Estimated by a model fitted to DFT

According to estimated r²SCAN+rVV10, Pnma HfSi(001)/Pmc2₁ InGaN₂(010) [wurtzite (10-10)] (remark: this method failed a lab check: work of separation) has a work per unit area to separate the interface into two free surfaces of 2.22 J/m^2.

At the estimated r²SCAN+rVV10 level, R3̄m RbSmO₂(101̄4)/I4₁/amd TiO₂(101) shows a work per unit area to separate the interface into two free surfaces of 1.06 J/m^2.

At the estimated r²SCAN+rVV10 level, Sn(100) on NaF(110) (rock salt structure) (remark: this method failed a lab check: a work of adhesion's change between two substrates) shows a reversible work per unit area to separate the interface into two free surfaces of 0.37 J/m^2.

At the estimated r²SCAN+rVV10 level, P6₃/mmc Tb(0001)/I4/mmm Pa(110) shows a work per unit area to separate the interface into two free surfaces of 3.07 J/m^2.

According to estimated r²SCAN+rVV10, Imm2 Cu2SnTe3(121) on I-42d AgInSe2(101) (remark: this method failed a lab check: work of separation) has a work per unit area to separate the interface into two free surfaces of 0.55 J/m^2.

At the estimated r²SCAN+rVV10 level, Ibam Ti6Ge5(010) on Pm-3m SrHg(100) shows a work per unit area to separate the interface into two free surfaces of 1.94 J/m^2.

At the estimated r²SCAN+rVV10 level, Pm3̄m PbTiO₃(110)/Cmc2₁ Bi₂SiO₅(100) shows a work per unit area to separate the interface into two free surfaces of 1.75 J/m^2.

At the estimated r²SCAN+rVV10 level, Fm3̄m Pt(110)/Fd3̄m Si(100) (remark: this method failed a lab check: work of separation) shows a work per unit area to separate the interface into two free surfaces of 4.69 J/m^2.

At the estimated r²SCAN+rVV10 level, Fm3̄m TbAs(100)/I4/mmm Pa(101) shows a work per unit area to separate the interface into two free surfaces of 2.35 J/m^2.

At the estimated r²SCAN+rVV10 level, I4/mmm SrGa₄(103)/P4/mmm TiAl(110) shows a work per unit area to separate the interface into two free surfaces of 2.05 J/m^2.

At the estimated r²SCAN+rVV10 level, I41md NbP(001) on Pm-3m YbPd(111) shows a work per unit area to separate the interface into two free surfaces of 3.04 J/m^2.

At the estimated r²SCAN+rVV10 level, P4/mmm TiAlN₂(001) [rock salt (100)]/P4₁32 Mo₃Al₂C(100) shows a work per unit area to separate the interface into two free surfaces of 3.64 J/m^2.

According to estimated r²SCAN+rVV10, Sr(111) on BiOCl(001) (matlockite structure) (remark: this method failed a lab check: a work of adhesion's change between two substrates) has a reversible work per unit area to separate the interface into two free surfaces of 0.84 J/m^2.

At the estimated r²SCAN+rVV10 level, Pbcn CaNb₂O₆(100)/P2₁/c SrBiO₃(011) shows a work per unit area to separate the interface into two free surfaces of 1.37 J/m^2.

At the estimated r²SCAN+rVV10 level, Pm-3m AuZn(100) on F-43m ScNiSb(100) (remark: this method failed a lab check: work of separation) shows a work per unit area to separate the interface into two free surfaces of 2.39 J/m^2.

According to estimated r²SCAN+rVV10, Fm3̄m CaS(100)/Pnma SrCaSi(001) has a work per unit area to separate the interface into two free surfaces of 0.69 J/m^2.

According to estimated r²SCAN+rVV10, Pm3̄m CoAl(111)/P3̄m1 TiSe₂(0001) has a work per unit area to separate the interface into two free surfaces of 1.78 J/m^2.

According to estimated r²SCAN+rVV10, I4/mcm Ta₂Si(101)/P4/nmm TaMoN(001) has a work per unit area to separate the interface into two free surfaces of 2.82 J/m^2.

At the estimated r²SCAN+rVV10 level, P2₁/c MoO₂(101̄)/Pbcm PbO(100) (remark: this method failed a lab check: work of separation) shows a work per unit area to separate the interface into two free surfaces of 0.54 J/m^2.

According to estimated r²SCAN+rVV10, Fd-3m LiGa(111) on Im-3m Fe(110) has a work per unit area to separate the interface into two free surfaces of 2.35 J/m^2.

At the estimated r²SCAN+rVV10 level, Pm3̄m TbHg(111)/F4̄3m BN(111)A (remark: this method failed a lab check: work of separation) shows a work per unit area to separate the interface into two free surfaces of 3.42 J/m^2.

According to estimated r²SCAN+rVV10, F4̄3m CdTe(111)B/P3̄m1 Mg₃Sb₂(101̄1) has a work per unit area to separate the interface into two free surfaces of 0.79 J/m^2.

At the estimated r²SCAN+rVV10 level, P6₃/mmc Nb₂GaC(0001)/R3̄c GaF₃(0001) (remark: this method failed a lab check: work of separation) shows a work per unit area to separate the interface into two free surfaces of 2.74 J/m^2.

According to estimated r²SCAN+rVV10, C2/c BiVO₄(010)/Fd3̄m C(100) has a work per unit area to separate the interface into two free surfaces of 1.43 J/m^2.

According to estimated r²SCAN+rVV10, Cmcm LaRh(010) on P21/c HfO2(111) (remark: this method failed a lab check: work of separation) has a work per unit area to separate the interface into two free surfaces of 1.17 J/m^2.

According to estimated r²SCAN+rVV10, R3̄m PtCoO₂(0001)/P6₃/mmc Pm(0001) has a work per unit area to separate the interface into two free surfaces of 5.77 J/m^2.

According to estimated r²SCAN+rVV10, Fd3̄m Ti₂C(100)/P4̄m2 CdZnTe₂(100) [zincblende (110)] (remark: this method failed a lab check: work of separation) has a work per unit area to separate the interface into two free surfaces of 1.37 J/m^2.

According to estimated r²SCAN+rVV10, P3₁21 GeO₂(011̄1)/Pnma Sr₃SiO(010) has a work per unit area to separate the interface into two free surfaces of 3.01 J/m^2.

At the estimated r²SCAN+rVV10 level, Pnma Ni₂Ge(100)/I4/mmm In(110) shows a work per unit area to separate the interface into two free surfaces of 2.03 J/m^2.

At the estimated r²SCAN+rVV10 level, P2/c GdTaO4(001) on R-3c LaAlO3(10-14) shows a work per unit area to separate the interface into two free surfaces of 1.7 J/m^2.

According to estimated r²SCAN+rVV10, RuAl(110) on BeAl2O4(101) (olivine structure) (remark: this method failed a lab check: a work of adhesion's change between two substrates) has a reversible work per unit area to separate the interface into two free surfaces of 1.55 J/m^2.

According to estimated r²SCAN+rVV10, P6/mmm YCu₅(101̄0)/P6̄m2 ZrTe(101̄0) has a work per unit area to separate the interface into two free surfaces of 1.61 J/m^2.